# Approximate values from a learned model for known or invented materials

With ML-r²SCAN with HSE06's shift, we obtain for 70.2ZrO2·14.3La2O3·10.7SiO2·4.8Ta2O5 glass (remark: a learned potential made the glass; this method failed a lab check) a predicted Tauc gap of 5.2 eV.
With ML-r²SCAN with HSE06's shift, we obtain for Si0.96Mg0.04O0.436N1.016 glass (remark: a learned potential made the glass; this method failed a lab check) a predicted Tauc gap of 4.9 eV.
Calculations on Si0.68Ba0.32O0.502N0.785 glass with ML-r²SCAN with HSE06's shift (remark: a learned potential made the glass; this method failed a lab check) yield a predicted Tauc gap of 4.1 eV.
With ML-r²SCAN with HSE06's shift, we obtain for 38.9La2O3·51.4HfO2·6.9PbO·2.8TeO2 glass (remark: a learned potential made the glass; this method failed a lab check) a predicted Tauc gap of 4.4 eV.